Estimated by a model fitted to DFT

| compound | theory | remark | work of separation [J/m²] |
|---|---|---|---|
| Pm-3m BaMoO3(110) on P63/mmc AgAlO2(10-10) | estimated r2SCAN+rVV10 | this method failed a lab check: work of separation | 0.95 |
| P4/mmm FePt(100) on a R-3m Th3N4(0001) substrate | estimated r2SCAN+rVV10 | this method failed a lab check: work of separation | 2.52 |
| Pmn21 Cu2ZnSiS4(010) on P-3m1 MgI2(0001) | estimated r2SCAN+rVV10 | - | 0.24 |
| P6/mmm YSi2(10-10) on an I-42d ZnSiAs2(100) substrate | estimated r2SCAN+rVV10 | this method failed a lab check: work of separation | 1.52 |
| P4/mmm TiAl(110) on a R-3m LaCuO2(01-12) substrate | estimated r2SCAN+rVV10 | this method failed a lab check: work of separation | 1.75 |
| Cmcm TaB(010) on Pmc21 AlGaN2(010) [wurtzite (10-10)] | estimated r2SCAN+rVV10 | this method failed a lab check: work of separation | 3.49 |
| Fd-3m LuIr2(111) on Fm-3m La(111) | estimated r2SCAN+rVV10 | - | 3.78 |
| I-42d SiO2(001) on R-3m BaSiF6(10-10) | estimated r2SCAN+rVV10 | - | 1.35 |
| P6_3/mmc NiSb(10-11) on a P2_1/m ZrTe3(001) substrate | estimated r2SCAN+rVV10 | - | 1.39 |
| Pm-3m LaMg(100) on an I4_1md TaAs(001) substrate | estimated r2SCAN+rVV10 | - | 2.9 |
| Ca(111)/TaC(001) (rock salt structure) | estimated r2SCAN+rVV10 | this method has passed no lab check, and failed one on pairs that react | 1.88 |
| Fm-3m Yb(111) on R-3m YOF(0001) | estimated r2SCAN+rVV10 | this method failed a lab check: work of separation | 0.85 |
| Pm-3m FeNi3(111) on a P6_3/mmc La(0001) substrate | estimated r2SCAN+rVV10 | - | 3.41 |
| I-42d CuAlSe2(101) on an Ia-3 Mg3P2(110) substrate | estimated r2SCAN+rVV10 | - | 1.17 |
| Pm-3m Cu3Au(100) on a P-4m2 InGaP2(001) [zincblende (100)] substrate | estimated r2SCAN+rVV10 | this method failed a lab check: work of separation | 2.1 |
| R-3m Ba3As2O8(0001) on P-3m1 MgBr2(0001) | estimated r2SCAN+rVV10 | - | 0.22 |
| P6_3/mmc PtSn(10-10) on a R-3m NaYS2(10-14) substrate | estimated r2SCAN+rVV10 | this method failed a lab check: work of separation | 0.75 |
| Pnma HfSi(001) on I4/mmm Ca4Bi2O(001) | estimated r2SCAN+rVV10 | this method failed a lab check: work of separation | 0.99 |
| Pm-3m Sc3InN(100) on an I4_1md NbAs(001) substrate | estimated r2SCAN+rVV10 | - | 2.98 |
| P2_1 HfZrO4(10-2) [ferroelectric hafnia (210)] on a Pnma SnSe(100) substrate | estimated r2SCAN+rVV10 | - | 0.67 |
| Fd-3m HfMo2(100) on an I4/mmm TiGa3(001) substrate | estimated r2SCAN+rVV10 | - | 4.21 |
| Fm-3m NaBr(110) on a C222_1 Y3TaO7(100) substrate | estimated r2SCAN+rVV10 | - | 0.82 |
| Fm-3m Au(111) on a P6_3/mcm Nb5N6(0001) substrate | estimated r2SCAN+rVV10 | - | 2.43 |
| Na(110)/La-terminated La2SiO5(010) (X1 oxyorthosilicate structure) | estimated r2SCAN+rVV10 | this method failed a lab check: a work of adhesion's change between two substrates | 0.49 |